# Learned estimates of DFT results for known or invented materials

Compound	Symmetry	Functional	Absorption cross section per unit volume of a small sphere in water from 700 to 1350 nm [μm²/μm³]
CoCu2V2	I4/mmm	ML-DFT (r2SCAN)	3.91
Mg2NSbSn	P4/mmm	ML-DFT (r2SCAN)	4.21